a-Ga₁₀Ge₃₈Te₅₂ was studied in ML-HSE (remark: a learned potential made the glass), where its predicted E_g (without band tails) equals 1.3 eV.
Within ML-r²SCAN, amorphous Ga77Mg23 oxide (remark: a learned potential made the glass) is found to have a static k value of 11.